{"compound": "Y4In3GaSe6S4", "space_group": "P-1", "system": "N on S's site, in the growth that favours it most", "method": "ML-r2SCAN+rVV10 with HSE06 band edges", "remark": "further charges may be stable", "formation energy ΔE_f with the Fermi level at the center of the bandgap [eV]": 1.73}
{"compound": "SrCuBClF10", "space_group": "C2/m", "system": "Sr on Cu's site, in the growth that favours it most", "method": "ML-r2SCAN with HSE06 band edges", "remark": "further charges may be stable", "formation energy ΔE_f with the Fermi level at the center of the bandgap [eV]": 2.20}
{"compound": "Al1 F6 Fr3", "space_group": "Fm-3m", "system": "Br dopant on a F site (Br_F), growth conditions giving the lowest defect formation energy", "method": "ML-r2SCAN with HSE06 band edges", "remark": "further charges may be stable", "formation energy ΔE_f with the Fermi level at the center of the bandgap [eV]": 1.06}
{"compound": "Bi12 O20 Sn1", "space_group": "I23", "system": "Ag interstitial defect (Ag_i)", "method": "an ML model of the study of a defect (r2SCAN, against HSE06's band edges, with one trapped carrier's self-interaction removed)", "remark": "further charges may be stable", "E_form (mid-gap Fermi level, growth conditions favoring the defect) [eV]": 1.93}
{"compound": "Al2 O5 Si1", "space_group": "P-1", "system": "H interstitial defect (H_i)", "method": "an ML model of the study of a defect (r2SCAN, against HSE06's band edges)", "remark": "further charges may be stable", "E_form (mid-gap Fermi level, growth conditions favoring the defect) [eV]": 1.95}
{"compound": "Ca1 La2 O6 Pt1", "space_group": "P21/c", "system": "missing Ca atom (v_Ca), growth conditions giving the lowest defect formation energy", "method": "ML-r2SCAN with HSE06 band edges", "remark": "further charges may be stable", "formation energy ΔE_f with the Fermi level at the center of the bandgap [eV]": -0.24}
{"compound": "garnet-type Ca3In2Si3O12", "system": "Se dopant on a Si site (Se_Si)", "method": "an ML model of the study of a defect (r2SCAN, against HSE06's band edges)", "remark": "further charges may be stable", "E_form (mid-gap Fermi level, growth conditions favoring the defect) [eV]": 2.35}
{"compound": "S1 Se3 Zn4", "space_group": "R3m", "system": "Cl interstitial defect (Cl_i)", "method": "an ML model of the study of a defect (r2SCAN, against HSE06's band edges)", "remark": "further charges may be stable", "E_form (mid-gap Fermi level, growth conditions favoring the defect) [eV]": 2.86}